Rough figures, taken from calculations and perturbed at random

orthorhombic Si2N2O, complex of an oxygen atom occupying a nitrogen site and the nitrogen vacancy by approximate HSE06 (remark: O_N–v_N(-4) may not be converged; at or just beyond a band edge in HSE06) => energy of the -2/-4 transition above the valence band top 7.08 eV
beta-Ga2O3 (C2/m), Ca atom occupying a Ga site next to a Li_i interstitial by approximate HSE06 => +1/0 ionization level above the VBM 0.43 eV
wurtzite ZnO (P63mc), S-on-O substitution directly beside the V_Zn defect by approximate HSE06 (remark: S_O–v_Zn(+4) can rearrange into a lower defect; S_O–v_Zn(+4) may not be converged; S_O–v_Zn can rearrange into a lower defect) => E(+4/+1) − E_VBM 1.33 eV
wurtzite BeO, F_O-H_i pair by approximate HSE06 => transition level above valence band (0/-2) 8.23 eV
α-Al2O3, 1NN complex of a single Mg atom replacing Al with Ca on the Al sublattice by approximate HSE06 => E(-1/-2) − E_VBM 1.64 eV
4H-SiC, Cl on the C sublattice directly beside the Ga-on-Si substitution by approximate HSE06 => ε(-1/-2) − E_V 2.87 eV
monoclinic ZrO2, complex of La on the Zr site and a Nb_Zr substitution by approximate HSE06 => +1/0 charge-state transition energy above the VBM 0.14 eV
monoclinic HfO2 (P21/c), single Lu atom replacing Hf adjacent to Sn on the Hf sublattice by approximate HSE06 => 0/-1 level relative to the VBM 0.61 eV
hexagonal La2O3, H at an interstitial site immediately neighbouring Y substituting for La by approximate HSE06 => +1/-1 level, VBM-referenced 3.53 eV
hafnon, HfSiO4, Si_Hf substitutional defect paired with the P_Si substitutional defect at nearest-neighbour distance by approximate HSE06 (remark: P_Si–Si_Hf(-4) may not be converged; P_Si–Si_Hf(-5) can rearrange into a lower defect; P_Si–Si_Hf(-5) may not be converged; the host may rearrange around P_Si–Si_Hf(-4)) => thermodynamic charge transition level (-4/-5) from the valence band 6.35 eV
silicon, B occupying one Si site adjacent to an interstitial Ni atom by approximate HSE06 => 0/-1 ionization level above the VBM 0.54 eV
bixbyite In2O3, extra H atom between lattice sites paired with W at a site normally held by In at nearest-neighbour distance by approximate HSE06 (remark: at or just beyond a band edge in HSE06) => ε(+3/+1) − E_V 2.59 eV
cubic Y2O3, first-neighbour pair formed by the F-on-O substitution and a single Zr atom replacing Y by approximate HSE06 => 0/-1 level, VBM-referenced 5.08 eV
fluorite CaF2, one F atom in an interstitial position adjacent to one La atom in place of a host Ca atom by approximate HSE06 (remark: the host may rearrange around La_Ca–F_i(-1); the host may rearrange around La_Ca–F_i(-2)) => -1/-2 thermodynamic level (from VBM) 9.17 eV
β-Si3N4, V_Si-O_i complex by approximate HSE06 (remark: v_Si–O_i(0) can rearrange into a lower defect; v_Si–O_i(-1) can rearrange into a lower defect; v_Si–O_i can rearrange into a lower defect) => thermodynamic 0/-1 level above the valence band 2.08 eV
cubic AlAs, Si at a site normally held by Al and a single Al vacancy side by side by approximate HSE06 (remark: Si_Al–v_Al can rearrange into a lower defect) => transition level for +1/0 relative to the VBM 0.42 eV